Machine-learning estimates, not calculations

| Compound | Symmetry | System | Theory | Remark | Result |
|---|---|---|---|---|---|
| HfSiO₄ | I4₁/amd, no. 141 | Cuᵢ–W(Hf) center | ML-predicted HSE06 | shallow levels aren't counted | trap level E_t − E_v (-3/-4) 6.72 eV |
| cassiterite (SnO₂) | - | Hᵢ–Si(Sn) center | ML-HSE06 | shallow levels aren't counted | trap level E_t − E_v (+2/+1) 0.01 eV |
| HfO2 | Pca21 | C on Hf's site next to interstitial Li | ML-estimated HSE06 | shallow levels aren't counted | trap level E_t − E_v (+1/-1) 4.09 eV |
| zinc blende GaP | F-43m, no. 216 | La(Ga)–F(P) center | ML-HSE06 | shallow levels aren't counted | trap level E_t − E_v (+1/0) 1 eV |
| bromellite (BeO) | - | Cu(Be)–B(Be) center | ML-estimated HSE06 | shallow levels aren't counted | trap level E_t − E_v (-2/-4) 8.93 eV |
| diamond-cubic Ge | - | Pd(Ge)–Cd(Ge) center | ML-predicted HSE06 | shallow levels aren't counted | trap level E_t − E_v (-1/-2) 0.55 eV |
| sphalerite (ZnS) | - | Ti(Zn)–Be(Zn) center | ML-predicted HSE06 | shallow levels aren't counted | acceptor ionization energy (0/-1) 3.36 eV |
| rutile GeO2 | P42/mnm | As on Ge's site next to Li on Ge's site | ML-HSE06 | shallow levels aren't counted | trap level E_t − E_v (+1/0) 0.6 eV |
| 4H-SiC | P6₃mc, no. 186 | Lu(C)–B(Si) center | ML-predicted HSE06 | shallow levels aren't counted | trap level E_t − E_v (+1/0) 1.34 eV |
| alpha-quartz SiO₂ | - | Zn(Si)–Sn(Si) center | ML-predicted HSE06 | shallow levels aren't counted | trap level E_t − E_v (+1/0) 0.34 eV |
| monoclinic ZrO₂ | P2₁/c, no. 14 | Niᵢ–K(Zr) center | ML-HSE06 | shallow levels aren't counted | trap level E_t − E_v (+3/+2) 0.49 eV |
| cubic Y2O3 | Ia-3 | Cl on O's site next to interstitial N | ML-predicted HSE06 | shallow levels aren't counted | trap level E_t − E_v (+2/0) 2.17 eV |
| alpha-Al₂O₃ | R-3c, no. 167 | Beᵢ–Br(O) center | ML-estimated HSE06 | shallow levels aren't counted | trap level E_t − E_v (+1/-1) 7.35 eV |
| zinc blende SiGe | - | Liᵢ–Ag(Ge) center, long-range-ordered alloy | surrogate HSE06 | shallow levels aren't counted | acceptor ionization energy (0/-1) 0.57 eV |
| beta-Si3N4 | P63/m | Ga on N's site next to Mg on Si's site | surrogate HSE06 | shallow levels aren't counted | acceptor ionization energy (0/-1) 2.83 eV |
| anatase TiO2 | I41/amd | As on O's site next to interstitial vanadium (V, which isn't a vacancy) | ML-estimated HSE06 | shallow levels aren't counted | acceptor ionization energy (0/-1) 3.55 eV |
| HfZrO₄ | Pc, no. 7 | Fᵢ–F(O) center, long-range-ordered alloy | ML-predicted HSE06 | shallow levels aren't counted | trap level E_t − E_v (+2/+1) 0.55 eV |
| wurtzite AlN | P63mc | As on N's site next to Zr on Al's site | estimated HSE06 | shallow levels aren't counted | trap level E_t − E_v (+4/+3) 0.14 eV |
| wurtzite ZnO | - | Niᵢ–S(O) center | ML-estimated HSE06 | shallow levels aren't counted | trap level E_t − E_v (+2/+1) 0.98 eV |
| cubic CeO₂ | - | Liᵢ–Si(O) center | ML-predicted HSE06 | shallow levels aren't counted | acceptor ionization energy (0/-1) 2.67 eV |
| diamond cubic Si | - | Oᵢ–Mnᵢ center | estimated HSE06 | shallow levels aren't counted | trap level E_t − E_v (+2/+1) 0.2 eV |
| sphalerite-type CdTe | - | Cᵢ–Zn(Cd) center | ML-predicted HSE06 | shallow levels aren't counted | trap level E_t − E_v (+2/0) 0.5 eV |
| β-Ga₂O₃ | - | Ge(Ga)–C(Ga) center | estimated HSE06 | shallow levels aren't counted | trap level E_t − E_v (+2/0) 3.93 eV |
| rhombohedral perovskite LaAlO₃ | - | Si(La)–Mo(Al) center | ML-predicted HSE06 | shallow levels aren't counted | trap level E_t − E_v (+4/+3) 2.4 eV |
| cubic InP | F-43m, no. 216 | Cd(In)–As(In) center | ML-predicted HSE06 | shallow levels aren't counted | acceptor ionization energy (0/-1) 1.18 eV |
| CuAu-I ordered InGaAs₂ | - | Cuᵢ–Re(Ga) center, long-range-ordered alloy | ML-predicted HSE06 | shallow levels aren't counted | trap level E_t − E_v (+2/+1) 0.08 eV |
| sphalerite ZnSe | - | Ga(Zn)–As(Se) center | ML-predicted HSE06 | shallow levels aren't counted | trap level E_t − E_v (+1/0) 0.01 eV |
| bixbyite In₂O₃ | - | Nᵢ–Si(O) center | surrogate HSE06 | shallow levels aren't counted | trap level E_t − E_v (+3/+1) 2.14 eV |
| C | Fd-3m, no. 227 | Niᵢ–Si(C) center | ML-HSE06 | shallow levels aren't counted | acceptor ionization energy (0/-1) 4.36 eV |
| tetragonal SrTiO₃ | I4/mcm, no. 140 | Niᵢ–Te(O) center | estimated HSE06 | shallow levels aren't counted | trap level E_t − E_v (+1/0) 2.91 eV |
| hexagonal GaN | - | Hᵢ–Coᵢ center | ML-estimated HSE06 | shallow levels aren't counted | trap level E_t − E_v (+3/+2) 0.64 eV |
| cubic GaSb | - | Vac(Sb)–S(Sb) center | estimated HSE06 | shallow levels aren't counted | trap level E_t − E_v (+2/0) 0.12 eV |